# Learned estimates of DFT results for materials that may not exist

tetragonal YTi₄C₄N (I4/mmm); ML-PBEsol; mean atomic volume 10.9 A^3/atom
orthorhombic MnB₄S₇ (Pmn2₁); ML-r²SCAN; average ħω_LO 56.3 meV
MgMnO3 (P63/mmc); ML-HSE06; magnetization 0.003 T
hexagonal YRu₃Ge₂ (P6/mmm); ML-r²SCAN; ε_2^inter(0.75 eV) 51
ZrMn5C6 (C2/m); ML-r²SCAN; Young's modulus (Y) 377 GPa
orthorhombic Ti₄Ni₅Zn (Cmcm); ML-r²SCAN; rms Fermi velocity ⟨v_F²⟩^(1/2) 2.63 ×10⁵ m/s
orthorhombic Y₆Zn₅FeRu₂ (Cmcm); ML-r²SCAN; stiffness coefficient c11 122 GPa
orthorhombic HfPdSi (Ima2); ML-r²SCAN; longitudinal wave speed c_L 5.28 km/s
rhombohedral SrHf₈Ge₇Au₂N₄ (R3m); ML-r²SCAN; total DOS at the Fermi energy calculated with SOC 0.238 per eV per atom
tetragonal K₂MnBr₄ (I4/mmm); ML-r²SCAN+U and HSE06; highest polar longitudinal optical phonon frequency 229 cm-1
Ba3Sr3Sb2N2 (P63/mmc), Pr on Sr's site; ML-HSE06 (remark: further charges may be stable; 4f levels left out); (+/0) defect level below the bottom of the conduction band 0.01 eV
EuGeW3Se2S6 (P21/c); ML-r²SCAN+SOC; SOC-induced spin-splitting parameter α (conduction band) 0.0000 eV Å
tetragonal V₂Pt₉As (P4/mmm); ML-r²SCAN; figure of merit ρλ along the optimal transport axis 14.4 ×10⁻¹⁶ Ω m²
tetragonal Ba₃CaMg₆Cr₃PtO₂₁ (I4̄); ML-r²SCAN+U; estimated band gap with SOC 1.76 eV
hexagonal Sc₆CdSb₂ (P6̄2m); ML-r²SCAN; mean imaginary part of the interband dielectric function from 800 to 2500 nm 22.7
tetragonal V₄NiGe (P4/mcc); ML-r²SCAN; bulk resistivity times mean free path along the axis where the product is largest 34.1 ×10⁻¹⁶ Ω m²